Values estimated by a neural network

the MgGe<sub>2</sub>O<sub>3</sub>(210) surface in P4<sub>2</sub>/mbc, #135 (from the bulk band edges) was studied in ML-r2SCAN, where its valence band maximum below the vacuum level equals 4.90 eV.
Within ML-r2SCAN, Nb<sub>12</sub>Au<sub>3</sub>Al in Pmmm, #47 is found to have a bulk elastic modulus of 185 GPa.
V<sub>2</sub>CrAg<sub>3</sub>Pd<sub>3</sub>O<sub>12</sub> in P-1, #2 was studied in ML-r2SCAN+U, where its predicted band gap equals 0.39 eV.
Within ML-r2SCAN+rVV10, HfVCu<sub>4</sub> in P2/m, #10 is found to have a bulk elastic modulus of 150 GPa.
Within ML-r2SCAN+rVV10 with HSE06 band edges, Zn<sub>2</sub>V<sub>2</sub>O<sub>7</sub>(021) on top of 4H SiC(0001)A is found to have a barrier height for holes going from Zn<sub>2</sub>V<sub>2</sub>O<sub>7</sub> to SiC of -1.45 eV.
Within ML-r2SCAN, Al<sub>4</sub>MnOS<sub>6</sub> in P6<sub>3</sub>mc, #186 is found to have an orientation-averaged linear expansion coefficient α(300 K) of 5.8 ×10⁻⁶ K⁻¹.
the bcc W(100)/MnTe(10-12) interface was studied in ML-r2SCAN+rVV10 with HSE06 band edges (remark: this method failed a lab check), where its E<sub>c</sub> − E<sub>F</sub> at the interface equals 0.64 eV.
Within ML-r2SCAN+rVV10, 2L-ThNI (remark: this method failed a lab check) is found to have an interlayer separation energy of 0.277 J/m2.